A fitted model's guesses for real and hypothetical materials

LiCd2GaTe4 (I-42m), Li and Cd on each other's sites, charge: 0 by ML-r²SCAN+rVV10 -> energy to exchange two nearby atoms 0.29 eV
Ge9K2NaSb3Te15 (Cm, No. 8) by ML-r²SCAN+rVV10 -> mean electron mass 0.250 m_e
AlAs0.6875Sb0.3125/AlAs0.875Sb0.125 on GaAs(110) by ML-HSE06 with spin–orbit coupling (remark: this method failed a lab check) -> electron barrier from the first layer into the second 0.07 eV
Be7Cu20O40Zn3 (P3m1, No. 156) by ML-DFT (r2SCAN) -> mean electron mass 2.47 m_e
AsBa2La2NaS4 (C2/m, No. 12), (111)-oriented surface by ML-r²SCAN+rVV10 -> ionization energy 3.71 eV
junction between gallium arsenide and In0.125Al0.25Ga0.625As (substrate: GaAs(001)) by ML-HSE06 with spin–orbit coupling (remark: this method failed a lab check) -> hole barrier from the first layer into the second 0.09 eV
SrO3 (P3) by ML-r²SCAN+rVV10 (remark: without LO-TO splitting) -> top optical phonon 965 cm-1
In2O7Ti2 (Fd-3m, No. 227), migration of the In vacancy, ion charge: 3, path: the easiest by ML-r²SCAN on a learned potential's paths -> migration barrier 1.45 eV
Pd3V (Cmcm, No. 63) by ML-DFT (r2SCAN) -> bulk modulus 183 GPa
BiO4Sc (Cmmm, No. 65), Mn_Sc by ML-r²SCAN with HSE06 band edges (remark: further charges may be stable) -> transition level above valence band (0/-1) 1.97 eV
monolayer ZrSe2 on NbS2 by ML-r²SCAN+rVV10 with HSE06 band edges (remark: this method failed a lab check) -> electron barrier 1.05 eV
Al0.25Ga0.75As0.9375P0.0625/MgS0.625Se0.125Te0.25 on GaAs(001) by ML-HSE06 with spin–orbit coupling (remark: this method failed a lab check) -> electron barrier from the first layer into the second 0.21 eV
melt-quenched amorphous Nb–Sb–S (10 at.% Nb, 49 at.% Sb and 41 at.% S) by ML-r²SCAN with HSE06's shift (remark: a learned potential made the glass; this method failed a lab check) -> predicted Tauc gap 0.75 eV
Si0.875Ge0.125/In0.25Al0.75P on Ge(110) by ML-HSE06 with spin–orbit coupling (remark: this method failed a lab check) -> electron barrier from the first layer into the second 0.33 eV
two-layer InOCl by ML-r²SCAN+rVV10 (remark: this method failed a lab check) -> work of separation 0.211 J/m²
junction between In0.5Ga0.5As0.9375P0.0625 and AlAs0.625Sb0.375 (substrate: InP(001)) by ML-HSE06 with spin–orbit coupling (remark: this method failed a lab check) -> hole barrier from the first layer into the second 0.08 eV
O14P2Pb3TeZn3 (P321, No. 150) by ML-DFT (r2SCAN) -> bulk modulus 82 GPa
Be3GeN5P (P-4, No. 81), (001)-oriented surface by ML-DFT (r2SCAN) -> ionization energy 5.76 eV
Lu6Se10SiTe (I4/mmm, No. 139) by ML-r²SCAN+D4 -> energy of formation -1.72 eV/atom
CoEr3H9O11 (P6_3/m, No. 176) by ML-DFT (r2SCAN) -> bulk modulus 88 GPa
CaLi2S4Si (I-42m, No. 121) by ML-DFT (r2SCAN) -> static permittivity 10.9
Ni3Ge/3C-SiC(110) Schottky contact by ML-r²SCAN with HSE06 band edges (remark: this method failed a lab check) -> electron barrier 0.65 eV
Ge2K6O17PaTh4 (P-1, No. 2), absolute temperature 300 K by ML-DFT (r2SCAN) -> isotopically pure lattice thermal conductivity 1.62 W/(m K)
Bi3Np5O10Pr2Pu5 (P-6m2, No. 187) by ML-r²SCAN+rVV10, quasi-harmonic to first order -> mean linear thermal expansion at 300 K by r2SCAN 9.8 10⁻⁶/K
As4Ge3Se13Sr (R-3, No. 148), absolute temperature 300 K by ML-r²SCAN+rVV10 -> isotopically pure lattice thermal conductivity 0.43 W/(m K)
MgAlPS (R3m), (0001) surface by ML-r²SCAN+rVV10 -> ionization energy 4.90 eV
Cs2Mo3NbO11 (C2, No. 5), neutral V_O, oxygen chemical potential at its upper limit by ML-DFT (r2SCAN) -> defect formation energy 4.32 eV
zircon-type tantalum borate (110) covered by face-centered cubic platinum(110) by ML-r²SCAN+rVV10 with HSE06 band edges (remark: this method failed a lab check) -> electron barrier 1.56 eV
AsLaO4 (Cmcm, No. 63) by ML-r²SCAN+U -> bulk modulus 85 GPa
InMnSe3Ti (P2_1/m, No. 11), In_Mn by ML-hybrid DFT (HSE06) (remark: further charges may be stable) -> transition level above valence band (+1/0) 0.41 eV
amorphous Ta53Mg27Sb20 oxynitride with 40% N by ML-DFT (r2SCAN) (remark: a learned potential made the glass) -> predicted gap with tail states 2.46 eV
AgSe2Y (P2_12_12_1, No. 19), Zr_Y by ML-r²SCAN with HSE06 band edges (remark: further charges may be stable) -> transition level above valence band (+1/0) 1.38 eV